Properties predicted by machine learning for known or invented materials:

## Mo6PtGe (Pm-3, No. 200)
ML-r2SCAN results
formation energy: -0.13 eV per atom